Surrogate-model predictions

3C-SiC, P–N defect pair (P_Si–N_i)
functional: ML-predicted HSE06
remark: shallow levels aren't counted
transition level above valence band (+1/0): 1.21 eV